Estimated by a model fitted to DFT

- Cs(110) [Im$\bar{3}$m] with a Pd$_{13}$Te$_{3}$(100) [Fd$\bar{3}$m] overlayer: ML-predicted r²SCAN+rVV10 ideal work of separation (W$_{sep}$) 1.2 J/m^2
- La$_{3}$TaO$_{7}$(001) [Cmcm] with a Sb$_{2}$S$_{3}$(101) [Pnma] overlayer: ML-predicted r²SCAN+rVV10 ideal work of separation (W$_{sep}$) 0.6 J/m^2
- MnSe(100) [Fm$\bar{3}$m] with an Al(110) [Fm$\bar{3}$m] overlayer: ML-predicted r²SCAN+rVV10 (remark: this method failed a lab check: work of separation) ideal work of separation (W$_{sep}$) 0.9 J/m^2
- P6/mmm YCu5(10-10) on R-3m PdCoO2(01-12): ML-predicted r²SCAN+rVV10 ideal work of separation (W$_{sep}$) 2.9 J/m^2
- NbAs(001) [I4$_{1}$md] with a CrO$_{2}$(110) [P4$_{2}$/mnm] overlayer: ML-predicted r²SCAN+rVV10 ideal work of separation (W$_{sep}$) 3.7 J/m^2
- Rb2PtCl6 (111) (Fm-3m) with a NbSe2 (0001) (P63/mmc) overlayer: ML-predicted r²SCAN+rVV10 (remark: this method failed a lab check: work of separation) ideal work of separation (W$_{sep}$) 0.3 J/m^2
- R32 Ni3S2(10-11) on F-43m BP(100): ML-predicted r²SCAN+rVV10 (remark: this method failed a lab check: work of separation) ideal work of separation (W$_{sep}$) 2.1 J/m^2
- GaAs(100) [F$\bar{4}$3m] with a Cu$_{2}$ZnSnS$_{4}$(001) [I$\bar{4}$] overlayer: ML-predicted r²SCAN+rVV10 ideal work of separation (W$_{sep}$) 2.4 J/m^2
- LiF(100) [Fm$\bar{3}$m] with a SiS$_{2}$(010) [Ibam] overlayer: ML-predicted r²SCAN+rVV10 ideal work of separation (W$_{sep}$) 0.2 J/m^2
- Ti$_{2}$AlC(0001) [P6$_{3}$/mmc] with a Gd$_{2}$BiO$_{2}$(001) [I4/mmm] overlayer: ML-predicted r²SCAN+rVV10 ideal work of separation (W$_{sep}$) 3.4 J/m^2
- CoB(001) [Pnma] with a MoB$_{2}$(10$\bar{1}$4) [R$\bar{3}$m] overlayer: ML-predicted r²SCAN+rVV10 ideal work of separation (W$_{sep}$) 4.4 J/m^2
- P63/mmc Ta2AlC(0001) on P-3m1 CaMg2Sb2(0001): ML-predicted r²SCAN+rVV10 (remark: this method failed a lab check: work of separation) ideal work of separation (W$_{sep}$) 2.2 J/m^2
- C2/m CuAl(001) on R-3m KBiS2(10-14): ML-predicted r²SCAN+rVV10 (remark: this method failed a lab check: work of separation) ideal work of separation (W$_{sep}$) 1.2 J/m^2
- P63/mmc Tb(0001) on Fm-3m TiN(100): ML-predicted r²SCAN+rVV10 ideal work of separation (W$_{sep}$) 2.4 J/m^2
- SiC$_{2}$N$_{4}$(110) [Pn$\bar{3}$m] with a NiSb(0001) [P6$_{3}$/mmc] overlayer: ML-predicted r²SCAN+rVV10 (remark: this method failed a lab check: work of separation) ideal work of separation (W$_{sep}$) 0.6 J/m^2
- C(0001) [P6$_{3}$/mmc] with a LiGa(110) [Fd$\bar{3}$m] overlayer: ML-predicted r²SCAN+rVV10 ideal work of separation (W$_{sep}$) 0.4 J/m^2